# Surrogate-model predictions for known or invented materials (not calculations)

ML-r²SCAN run on N4 Pa1 Zr3 (space group No. 13), V_N⁰ finished: change in total cell magnetization due to one vacancy = 0.01 μB
ML-r²SCAN run on HfMnO2 (space group P4/mmm) finished: volume-specific absorption cross-section σ_abs/V of a small sphere in H₂O (400–700 nm) = 24 μm²/μm³
ML-r²SCAN run on Ag4 Au8 Ca9 Mn2 (space group No. 216) finished: smallest eigenvalue of the unscreened plasma frequency tensor = 2.7 eV
ML-HSE06 run on Bi12 Ge5 Sb2 Te29 V3 (space group No. 14) finished: predicted min. direct gap = 0.7 eV
ML-r²SCAN run on Co1 Mg1 Pt14 (space group No. 65) finished: density of states at the Fermi level = 0.9 per eV per atom
ML-r²SCAN run on Ag1 Co2 Zn1 (space group No. 123) finished: resistivity–mean free path product along the worst axis = 16 ×10⁻¹⁶ Ω m²
ML-r²SCAN run on Ge3 Hf1 Ru6 V2 (space group No. 123) finished: ε″ (interband, 1.25 eV) = 23
ML-r²SCAN run on La2Pd2Cu3 (space group P4/nmm) finished: universal anisotropy factor AU = 1.1